Estimates, from a fitted model

For each compound: ML-estimated longitudinal sound velocity [km/s]; ML-estimated mean atomic volume [Å³]; ML-estimated formation energy [eV/atom]; ML-estimated compression modulus [GPa]; ML-estimated total thermal conductivity [W/(m K)]
V4.7La0.3P3 = 7.0 13.74 -0.9 170 6.0
Ce3CuGeS7 = 4.7 22.1 -1.7 68 1.1
In$_{0.75}$Pb$_{0.25}$ = 2.4 27.0 -0.06 39 38
Ba$_{0.42}$Ni$_4$Sb$_{7.3}$Sn$_{4.7}$ = 4.3 23.1 -0.25 80 16
hexagonal Zr$_6$YBi$_2$ (P$\bar{6}$2m, hexagonal) = 4.4 23.9 -0.54 90 10
Mg2Sn0.55Bi0.005Si0.44S0.005 = 5.8 23.8 -0.25 47 3.7
Rb$_3$FeCl$_5$ = 3.1 30.1 -1.9 18 0.9
SrBa$_2$P$_4$Ga$_2$ = 4.4 26.2 -1.0 47 1.2
Ni$_4$SnGe$_2$O$_{10}$ = 6.8 10.26 -1.7 180 5.1
CaSn(AlO3)2 = 7.5 11.20 -3.0 150 5.1
Ca0.7Na0.3Fe2As2 = 4.3 17.38 -0.51 67 2.3
TmAgSe2 = 3.5 24.3 -1.3 57 0.9
monoclinic BaH$_4$SeS$_6$ (C2/c, monoclinic) = 3.1 19.43 -0.53 17 0.9
CsCoAs = 3.0 29.8 -0.39 22 2.5
Ta$_3$Al$_2$C = 5.6 14.54 -0.51 220 7.8
Ba$_{0.92}$Ni$_4$Sb$_{7.91}$Sn$_{4.09}$ = 4.2 23.6 -0.31 80 15
Hf$_2$CN = 6.3 11.98 -1.6 270 61
Zn$_2$SnGeAs$_4$ = 4.6 23.8 -0.23 67 5.3
ErCoSb = 4.3 19.90 -0.73 100 2.3
zirconium(II) fluoride = 5.3 13.06 -3.3 80 7.0
Zn$_{2.99}$Y$_{0.01}$Sb$_2$ = 3.5 23.8 -0.12 51 1.9
SnSi3S4 = 4.4 21.9 -0.58 35 1.7
GaP$_{0.98}$Bi$_{0.02}$ = 6.0 20.5 -0.50 90 40
P4/mbm BaY2PtO5 = 5.4 13.91 -3.0 150 2.2